These notes report only estimates from a machine-learned model of what the named methods would give, not calculations or measurements. Some random noise has been added.

The estimated r2SCAN result for the segregation energy (negative when the best interface site is more stable than a site inside the semiconductor) of Ga on the Si sublattice at the HfGe/Si(001) interface (remark: an idealized interface) is -1.0 eV.
The predicted solute segregation energy (energy with the dopant at its preferred interface site less that with it in the semiconductor) for a single Zr interstitial located at the Si(001)/Be5Au (relaxed from COD 1510596) boundary (remark: an idealized interface), using estimated r2SCAN, is -2.00 eV.
In the estimated r2SCAN description of La(001) bonded to Hf-ended SrHfO3(101) (orthorhombic perovskite structure) with 1.4e15 S atoms per square centimetre in between (remark: not checked against measurements), the relaxed interfacial work of separation is about 0.6 J/m2.
Estimated r2SCAN segregation energy per atom (most stable interface position minus a position inside the semiconductor) for the W interstitial at the interface between Pd2Ge and Si(111) (remark: an idealized interface): about -1.9 eV.
According to estimated r2SCAN, the dopant segregation energy (positive if the dopant prefers the semiconductor interior to every interface site) for the LaIr2/Si(110) heterointerface hosting one Ti atom in an interstitial position (remark: an idealized interface) equals -2.4 eV.
